Estimates, from a fitted model

# ML-estimated static dielectric constant
Fe2O8Te3 is 12.3
V0.0125Ti0.2375Zr0.25Hf0.25Sn0.25O2 is 28.3
BaO6Sr2Te (#14) is 14.1
PbSn0.3Ti0.7O3 is 408
Ba2NbInLa0.0353Y0.0007O6.05 is 30.0
SbHP4S0.8O11.2 is 8.9
B0.95C0.05N is 6.6
NbPrS6Sr2 is 28.4